Estimated by a model fitted to DFT

VTc(110) grown on Ho(0001) | ML-predicted r²SCAN+rVV10 | work of separation W_sep: 3.6 J m⁻²
CoAl(110) grown on LaTe(100) | ML-predicted r²SCAN+rVV10 | work of separation W_sep: 1.7 J m⁻²